Estimated by a model fitted to DFT

Q: What does ML-HSE06 give for the W–C complex (WHf–CO) in polar orthorhombic HfO2 [#29]?
A: The pairing energy for C_O[2-] + W_Hf[1-] ⇌ (C_O-W_Hf)[3-] (isolated defects minus complex) is 0.28 eV.

Q: What does ML-predicted HSE06 give for O on Ga's site next to interstitial Ga in β-Ga2O3 [C2/m]?
A: The pairing energy for neutral pair from neutral constituents (isolated defects minus complex) is 6.46 eV.